Estimated by a model fitted to DFT

{"formula": "film of Na(110) on NaTaO3(010) (orthorhombic perovskite type)", "xc": "ML-estimated r2SCAN+rVV10", "remark": "this method failed a lab check: a work of adhesion's change between two substrates", "work of separation [J/m²]": 0.7}